In place of calculations or measurements, all entries below give a machine-learned model's estimate of what the named method would yield. Some random noise has been added.

The entry for the Ir(001)/LiF(110) (rock salt structure) interface after the addition of a sheet density of 4.5e14 F atoms per cm² (remark: this method failed a lab check: a work of adhesion's change between two substrates) records the ML-r2SCAN+rVV10 relaxed adhesion energy (work per area to split the interface, minimized over which surface keeps the impurity) as 1.15 J/m2.
Within the ML-r2SCAN approximation, the relaxed work of separation (impurity left on the energetically preferred surface) for FeB-type HfSi(111) covered first with 4.1e14 B atoms per square centimetre and then with Ag(001) (remark: not checked against measurements) takes the value 2.1 J/m2.
The ML-r2SCAN+rVV10 result for the relaxed work of separation of In(101)/Sr-ended SrMoO3(001) (cubic perovskite structure) with H at a dose of 8.9e14 cm^-2 between film and substrate (remark: this method has passed no lab check, and failed one on pairs that react) is 0.67 J/m².
For the Na(110)/TaN-ended ε-TaN-type TaN(0001) boundary decorated with an amount of N equivalent to 1.62 ML (remark: this method has passed no lab check, and failed one on pairs that react), the relaxed work of separation (cost per unit area of detaching the film, with the impurity on the more favourable face) at the ML-r2SCAN+rVV10 level of theory is 0.31 J/m2.
ML-r2SCAN+rVV10 puts the work of adhesion (energy per area to part the interface into relaxed surfaces, leaving the impurity where the energy is lower) for Fe2P-type Pd2Si(11-21) coated with Ag(001), with 1.0e15 atoms/cm² of B at the boundary (remark: this method has passed no lab check, and failed one on pairs that react) at 1.58 J/m2.
ML-r2SCAN predicts the separation energy per unit area (after relaxation, impurity kept on the side that minimizes the energy) for Hf(0001) on Mo-ended A15-type Mo3Si(110) with F at a dose of 5.0e14 cm^-2 between them (remark: not checked against measurements) to be 2.64 J/m².
What does ML-r2SCAN+rVV10 give for the work of separation after relaxation of W(110) bonded to WO2(111) (tugarinovite structure) with Mg at a coverage of 0.94 ML in between (remark: this method has passed no lab check, and failed one on pairs that react)? 2.1 J/m2.
In this work, the relaxed work of adhesion for NiAl(110) bonded to B-ended ZrB2(0001) (aluminium diboride structure) with 1.2e15 B atoms per square centimetre in between (remark: not checked against measurements) at the ML-r2SCAN level is 2.26 J/m².
The short answer is that the ML-r2SCAN+rVV10 relaxed work of separation for a film of In(101) on C-ended ζ-Fe2N-type W2C(110) with Cl at a coverage of 1/3 ML at the interface (remark: this method has passed no lab check, and failed one on pairs that react) is about 0.9 J/m².
The ML-r2SCAN+rVV10 prediction for the relaxed work of separation of a layer of Ag(111) on a substrate of TaN-ended Ta2N(11-21) (ε-Fe2N structure) with H at 0.40 monolayer coverage sandwiched between them (remark: this method has passed no lab check, and failed one on pairs that react) is 1.9 J/m2.
For the interface between Au(111) and rock salt-type NbN(001) containing 12.2 B atoms per square nanometre (remark: not checked against measurements), the ML-r2SCAN impurity-modified work of separation is 1.5 J/m².
In ML-r2SCAN, the relaxed interfacial work of separation associated with Pt(111) bonded to CuAl2-type Ni2B(101) with 0.43 ML of F in between (remark: not checked against measurements) is about 0.51 J/m².
For the W(110)/N-ended tungsten carbide-type TaN(10-12) junction incorporating S at 2.3 atoms per nm² (remark: not checked against measurements), we find the ML-r2SCAN interfacial work of separation to be 2.2 J/m².
